Ca5P3 (C2/m), antisite calcium on the phosphorus sublattice (Ca_{P}), in the growth that favours it most by ML-r2SCAN with HSE06 band edges (remark: further charges may be stable) -> energy of defect formation with the Fermi level at the gap centre 2.33 eV
(SiO2)0.788(Al2O3)0.145(La2O3)0.067 glass by an ML model of a learned potential -> density ρ 2.79 g/cc
LuMg(100) contact to Sb2Se3(100) by ML-r2SCAN+rVV10 with HSE06 band edges (remark: this method failed a lab check) -> electron barrier height 0.50 eV
stack with a mixed oxide of barium (50%) and sodium (50%) between amorphous SiO2 and amorphous HfO2 by ML-r2SCAN (remark: a learned potential made the glass; this method failed a lab check; the HfO2 is largely crystalline) -> shift in threshold voltage -1.499 V
Sn5(AsO4)3F (P6_3/m) by ML-r2SCAN -> shear elastic modulus 16.3 GPa
Ag2BaS2(0001)/HfS2(0001) heterojunction by ML-r2SCAN+rVV10 with HSE06 band edges -> valence band offset Ev(Ag2BaS2) − Ev(HfS2) 1.17 eV
NiCa4O5 (I-4) by ML-r2SCAN -> shear elastic modulus 55 GPa
Na2TlUCl6 (P4_2/mnm) by ML-r2SCAN+U+rVV10 -> formation energy -1.94 eV/atom
amorphous Ge30Sb27S15Te28 by an ML model of a learned potential -> density ρ 5.22 g/cc
K0.7Hf0.3O0.436N0.343 glass by ML-r2SCAN with HSE06's shift (remark: a learned potential made the glass; this method failed a lab check) -> estimated Tauc optical gap 2.80 eV
NdFe2In (F222) by ML-r2SCAN -> bulk elastic modulus 77 GPa
(110) MgSr2CaCu2O7 surface (P4/mmm) by ML-r2SCAN -> surface energy 1.09 J/m^2